crystal  theory  remark  effective work function [eV]
Ba3Au on amorphous ZrO2  ML-r2SCAN  a learned potential made the glass; this method failed a lab check  3.54
CoSi3 on amorphous HfSiO4  ML-r2SCAN  a learned potential made the glass; this method failed a lab check  4.37
crystalline AgIr on amorphous ZrO2 with 2 O/nm² between them  ML-r2SCAN  a learned potential made the glass; this method failed a lab check  5.04
ZrO2–Pd3Sr interface  ML-r2SCAN  a learned potential made the glass; this method failed a lab check  4.06
Al2O3–Ir3Ba interface  ML-r2SCAN  a learned potential made the glass; this method failed a lab check  3.45
HfO2–Pt3Ni interface, with 7 O/nm² at the interface  ML-r2SCAN  a learned potential made the glass; this method failed a lab check  6.12
Al2O3–Al3Sr interface  ML-r2SCAN  a learned potential made the glass; this method failed a lab check  3.36
SiO2–crystalline NbTiC2 interface  ML-r2SCAN  a learned potential made the glass; this method failed a lab check  4.04
ZrO2–crystalline Ti3V interface  ML-r2SCAN  a learned potential made the glass; this method failed a lab check  3.59
Al2O3–Ta3In interface  ML-r2SCAN  a learned potential made the glass; this method failed a lab check  4.02
ZrO2–crystalline Zr3WC4 interface, with 2 O/nm² at the interface  ML-r2SCAN  a learned potential made the glass; this method failed a lab check  3.96
Al2O3–Pd3Ti interface, with 4.5 O/nm² at the interface  ML-r2SCAN  a learned potential made the glass; this method failed a lab check  5.22
Al2O3–crystalline Al3HfC4 interface  ML-r2SCAN  a learned potential made the glass; this method failed a lab check  3.58
Lu3Zr on amorphous ZrO2  ML-r2SCAN  a learned potential made the glass; this method failed a lab check  3.59
InOs on amorphous Al2O3  ML-r2SCAN  a learned potential made the glass; this method failed a lab check  4.03
HfSiO4–crystalline Tc3Pt interface  ML-r2SCAN  a learned potential made the glass; this method failed a lab check  4.73
HfO2–Ru3Tl interface  ML-r2SCAN  a learned potential made the glass; this method failed a lab check  4.17
Al2O3–Ga3Ir interface  ML-r2SCAN  a learned potential made the glass; this method failed a lab check  3.84
ZrO2–crystalline Hf3Pd interface, with 4.5 O/nm² at the interface  ML-r2SCAN  a learned potential made the glass; this method failed a lab check  3.53
HfO2–Tl3Zr interface  ML-r2SCAN  a learned potential made the glass; this method failed a lab check  3.64
ZrO2–Ti3Ru interface, with 4.5 O/nm² at the interface  ML-r2SCAN  a learned potential made the glass; this method failed a lab check  3.68
Al2O3–Tl3Ba interface  ML-r2SCAN  a learned potential made the glass; this method failed a lab check  3.36
HfSiO4–crystalline Ta3ZrN4 interface, with 2 O/nm² at the interface  ML-r2SCAN  a learned potential made the glass; this method failed a lab check  5.41
Al2O3–Ga3Ta interface  ML-r2SCAN  a learned potential made the glass; this method failed a lab check  4.08
ZrO2–Fe3Si interface  ML-r2SCAN  a learned potential made the glass; this method failed a lab check  4.26
Pt3Ba on amorphous ZrO2  ML-r2SCAN  a learned potential made the glass; this method failed a lab check  3.87
HfO2–crystalline Co3Zr interface, with 2 O/nm² at the interface  ML-r2SCAN  a learned potential made the glass; this method failed a lab check  4.02
Al2O3–Be3Mo interface  ML-r2SCAN  a learned potential made the glass; this method failed a lab check  3.82
PdOs on amorphous Al2O3  ML-r2SCAN  a learned potential made the glass; this method failed a lab check  4.70
largely disordered Ni3Zr on amorphous Al2O3 with 4.5 O/nm² between them  ML-r2SCAN  a learned potential made the glass; this method failed a lab check  4.17
SiO2–PdMn interface  ML-r2SCAN  a learned potential made the glass; this method failed a lab check  4.40
ZrO2–largely disordered CaPt interface, with 2 O/nm² at the interface  ML-r2SCAN  a learned potential made the glass; this method failed a lab check  3.57